ML estimates:

crystal  symmetry  case  functional  remark  result
In₀.₁₈₇₅Al₀.₀₆₂₅Ga₀.₇₅As/MgS₁₋ₓTeₓ (x = 0.125) heterojunction, (001) orientation, at the in-plane lattice constant of GaAs  -  -  ML-HSE06 with spin–orbit coupling  this method failed a lab check  ΔE_c (second layer relative to the first layer) 0.62 eV
palladium cadmium phosphide Pd₅CdP  P4/mmm  (100)-oriented surface  ML-DFT (r2SCAN)  -  r2SCAN E_ad(CO) -1.78 eV
amorphous Hf₀.₅₅Zr₀.₂₈Si₀.₁₇O₂  -  -  ML-DFT (r2SCAN)  a learned potential made the glass  DC dielectric constant 17.0
Ti6Be2BN6  R-3m  -  ML-DFT (PBEsol)  -  B_0 270 GPa
BiAlO3  Pnma  (110) surface, from the bulk band edges  ML-r2SCAN+U  -  ionisation energy 5.83 eV
cubic ZrRh₃(110)/trigonal CaO₂H₂(0001)  -  -  ML-r2SCAN+rVV10 with HSE06 band edges  this method failed a lab check  n-type Schottky barrier 1.77 eV
Co₀.₅₆Y₀.₂₄Hf₀.₂ glass  -  -  ML-DFT (r2SCAN)  a learned potential made the glass  volumetric mass density 8.60 g/cm3
magnesium scandium oxide Mg₄ScO₅  R-3m  -  ML-DFT (r2SCAN)  -  predicted band-gap energy 0.00 eV
K₉Na₃I₃ClO₄  P2  -  ML-hybrid DFT (HSE06)  -  predicted band-gap energy 2.79 eV
amorphous Ge₀.₃₃As₀.₃₃Se₀.₂₉S₀.₀₅  -  -  ML-r2SCAN+rVV10  a learned potential made the glass  formation energy -0.04 eV atom⁻¹
monoclinic HfSe₃(101)/cubic CsPbCl₃(100) interface  -  -  ML-r2SCAN+rVV10 with HSE06 band edges  -  ΔE_v (film relative to the substrate) -0.10 eV
amorphous Y₀.₀₉Si₀.₇₆P₀.₁₅  -  -  ML-DFT (r2SCAN)  a learned potential made the glass  formation energy 0.00 eV atom⁻¹
amorphous Si46Sr40Mg14 oxide  -  -  ML-hybrid DFT (HSE06)  a learned potential made the glass  predicted E_g including tail states 5.31 eV
hexagonal MoTe₂(0001)/rhombohedral Ge₄As₂Te₇(0001) interface  -  -  ML-r2SCAN+rVV10 with HSE06 band edges  -  ΔE_v (film relative to the substrate) -0.65 eV
YMg₃Ru intermetallic  Pnma  -  ML-DFT (r2SCAN)  -  shear modulus of elasticity 26.9 GPa
Pu6CdAl5  Immm  -  ML-DFT (r2SCAN)  -  enthalpy of formation -0.33 eV atom⁻¹
Hf₂NS₂  R-3m  (10-14)-oriented surface  ML-r2SCAN+rVV10  -  workfunction 4.27 eV
ML ZrSe₂/TiN(100)  -  -  ML-r2SCAN+rVV10  -  W_ad (unrelaxed) 1.00 J/m^2
I41/amd ZrSiO4(100) on F-43m TiCoSb(110)  -  -  ML-r2SCAN+rVV10 with HSE06 band edges  -  ΔE_v (film relative to the substrate) -4.01 eV
ML PbI₂/Ni(100)  -  -  ML-r2SCAN+rVV10  -  W_ad (unrelaxed) 1.82 J/m^2
Sr₂AsBr  I4₁/amd  -  ML-hybrid DFT (HSE06)  -  predicted band-gap energy 1.88 eV
Sr₃LiCd₃Au₂ intermetallic  P-6m2  neutral V_Cd center, Cd-rich chemical potentials  ML-DFT (r2SCAN)  -  defect formation enthalpy ΔH_f 0.84 eV
thallium yttrium scandium sulfide Tl₂YScS₄  P2/m  -  ML-r2SCAN+rVV10  -  shear modulus of elasticity 30.2 GPa
Ti3Sn2BiW8  P-3m1  -  ML-r2SCAN+rVV10  -  enthalpy of formation 0.00 eV atom⁻¹
cesium cadmium bromide CsCdBr₃  R3  -  ML-r2SCAN and r2SCAN+rVV10  -  high-frequency dielectric constant 3.47
C₁₃H₁₄N₄OS  P2₁  -  ML-r2SCAN+rVV10  -  predicted band-gap energy 2.95 eV
BaMnO3  P-6m2  (11-20) surface  ML-RPBE  -  hydrogen adsorption energy calculated with the RPBE functional -0.91 eV
amorphous Ga20Ge4Se76  -  -  ML-r2SCAN+D3  a learned potential made the glass  predicted electronic gap not counting tail states 1.36 eV
crystalline Hf3VN4 on amorphous Al2O3  -  -  ML-DFT (r2SCAN)  a learned potential made the glass  W_sep (unrelaxed) 1.04 J/m^2
Ge₃P₄  P-43m  -  ML-DFT (r2SCAN)  -  κ_L (avg., isotopically pure, 300 K, r2SCAN-BTE) 28.8 W/mK
a-Ho₀.₇Al₀.₃O₁.₅ on ML WS₂  -  -  ML-r2SCAN with hybrid band edges  a learned potential made the glass; this method failed a lab check; 4f levels left out  conduction-band offset ΔE_c (insulator minus the semiconductor) 2.93 eV
La4Pd2Ga5  P2/m  -  ML-DFT (r2SCAN)  -  intraband plasma frequency 3.29 eV